Surrogate-model predictions

diamond cubic Si, substitutional C impurity next to a substitutional P impurity
functional: ML-hybrid DFT (HSE06)
remark: shallow levels aren't counted
acceptor ionization energy (0/-): 0.89 eV

zinc-blende SiGe (F4̄3m, No. 216), P substituting for Si next to a vanadium interstitial, ordered alloy phase
functional: surrogate hybrid DFT (HSE06)
pairing energy for Fermi level at the conduction band minimum (positive = bound): 0.51 eV

alpha-Al2O3 (R-3c), Sr on Al's site next to a vacancy of O
functional: surrogate hybrid DFT (HSE06)
pairing energy for (Sr_Al–V_O)[2-] formed from Sr_Al[-] + V_O[-] (positive = bound): 1.12 eV

MgO (Fm3̄m, No. 225), As substituting for O next to La substituting for Mg
functional: ML-hybrid DFT (HSE06)
pairing energy for neutral pair from neutral constituents (positive = bound): 4.1 eV

2H-WSe₂, N substituting for Se next to Zr substituting for W
functional: estimated hybrid DFT (HSE06)
remark: shallow levels aren't counted
acceptor ionization energy (0/-): 0.1 eV

rutile TiO₂ (P4₂/mnm, No. 136), C substituting for Ti next to Se substituting for O
functional: estimated hybrid DFT (HSE06)
pairing energy for (C_Ti–Se_O)[4+] formed from C_Ti[0] + Se_O[4+] (positive = bound): 1.84 eV

zinc-blende InP, Zn substituting for In next to a Cl interstitial
functional: surrogate hybrid DFT (HSE06)
remark: shallow levels aren't counted
(0/2-) transition level above the valence band: 1.27 eV

β-Si₃N₄ (P6₃/m, No. 176), Ga substituting for Si next to P substituting for N
functional: ML-estimated hybrid DFT (HSE06)
remark: shallow levels aren't counted
(0/-) acceptor level below the conduction band: 3.89 eV